# Output of a DFT surrogate for real and hypothetical materials

When As in Ta at 650 K is calculated with ML-DFT-r2SCAN, the intergranular segregation free energy is -1.44 eV.
When the a-HfO2/crystalline FeN interface is calculated with ML-DFT-r2SCAN (remark: a learned potential made the glass; this method failed a lab check), the gate electrode EWF is 4.31 eV.
We ran ML-DFT-r2SCAN on BaAlGeH in P3m1, No. 156 and found that its total (electronic + ionic) dielectric constant is 18.5.
We ran ML-r2SCAN with HSE06 band edges on a film of Ti3Pd5 on 3C-SiC(001) (remark: this method failed a lab check) and found that its barrier height Φ_Bn is 0.52 eV.
When a film of Ru2P on Si(110), with segregated Ge is calculated with ML-DFT-r2SCAN, the interface energy is 0.00 J/m^2.
When the (110) facet of lead zirconium telluride Pb3ZrTe4 in P4/mmm, No. 123 (from the bulk band edges) is calculated with ML-DFT-HSE06, the ionization potential (IP) is 3.96 eV.
We ran ML-DFT-HSE06 on the cobalt yttrium tantalum sulfide Co2YTa4S12 in C2/m, No. 12 and found that its predicted energy gap is 0.00 eV.
We ran ML-DFT-HSE06 on Al substituting for C (Al_C) in H12C5N5 in P-42m, No. 111 (remark: further charges may be stable) and found that its (+/0) level relative to the valence band maximum is 1.39 eV.